## Ir(001)/ZrO2-terminated BaZrO3(001) (cubic perovskite structure)
ML-r²SCAN+rVV10 with HSE06 band edges results
electron barrier: 2.20 eV

## Al3Sc(111)/CaF2(111) (fluorite structure)
ML-r²SCAN+rVV10 with HSE06 band edges results
electron barrier: 2.95 eV

## Sr(111)/Li2O(111) (antifluorite structure)
ML-r²SCAN+rVV10 with HSE06 band edges results
electron barrier: 3.60 eV

## Mo(110)/NaTaO3(001) (orthorhombic perovskite structure)
ML-r²SCAN+rVV10 with HSE06 band edges results
electron barrier: 0.14 eV